Estimates for ideal, clean interfaces

hexagonal Ti(10$\bar{1}$1) on top of orthorhombic ZnSiN$_2$(010)
functional: ML-estimated r2SCAN+rVV10
remark: this method failed a lab check: work of separation
interfacial work of separation: 3.5 J m⁻²

fcc Ni(111) on top of monoclinic TiO(201)
functional: ML-estimated r2SCAN+rVV10
interfacial work of separation: 3.3 J m⁻²

hexagonal Hf$_5$Ge$_3$(10$\bar{1}$0) on top of cubic Yb(110)
functional: ML-estimated r2SCAN+rVV10
interfacial work of separation: 2 J m⁻²

I-42d CuInSe2(101) on P63/mmc Al5C3N(0001)
functional: ML-estimated r2SCAN+rVV10
interfacial work of separation: 0.6 J m⁻²

trigonal Ge$_2$As$_2$Te$_5$(0001) on top of vacancy-ordered double perovskite Cs$_2$ZrCl$_6$(111)
functional: ML-estimated r2SCAN+rVV10
interfacial work of separation: 0.2 J m⁻²

TiO$_2$(112) [I4$_1$/amd] on top of tetragonal ZnGa$_2$Se$_4$(100)
functional: ML-estimated r2SCAN+rVV10
interfacial work of separation: 0.2 J m⁻²

R-3m PtTe(0001) on P-6m2 WN(10-10)
functional: ML-estimated r2SCAN+rVV10
interfacial work of separation: 0.6 J m⁻²

Pm-3n Nb3Pt(110) on I41md TaP(103)
functional: ML-estimated r2SCAN+rVV10
interfacial work of separation: 4 J m⁻²

monoclinic TaTe$_2$(20$\bar{1}$) on top of cubic TaIr$_3$(111)
functional: ML-estimated r2SCAN+rVV10
interfacial work of separation: 1.6 J m⁻²

Pm-3m BaSnO3(100) on P63/mmc WSe2(0001)
functional: ML-estimated r2SCAN+rVV10
interfacial work of separation: 0.5 J m⁻²

fcc Pb(110) on top of L12 Ni$_3$Si(100)
functional: ML-estimated r2SCAN+rVV10
interfacial work of separation: 2.9 J m⁻²

Td-WTe$_2$(001) on top of wurtzite CuI(10$\bar{1}$0)
functional: ML-estimated r2SCAN+rVV10
remark: this method failed a lab check: work of separation
interfacial work of separation: 0.2 J m⁻²

Im-3m W(100) on P42/mnm FeF2(001)
functional: ML-estimated r2SCAN+rVV10
remark: this method failed a lab check: work of separation
interfacial work of separation: 2.6 J m⁻²

Fm-3m NaBr(100) on P63/mmc LaSeF(10-10)
functional: ML-estimated r2SCAN+rVV10
interfacial work of separation: 0.5 J m⁻²

monoclinic TaSb$_2$(20$\bar{1}$) on top of orthorhombic AgCuS(010)
functional: ML-estimated r2SCAN+rVV10
remark: this method failed a lab check: work of separation
interfacial work of separation: 0.9 J m⁻²

cubic HfRu(110) on top of hexagonal TaS$_2$(0001)
functional: ML-estimated r2SCAN+rVV10
interfacial work of separation: 2.5 J m⁻²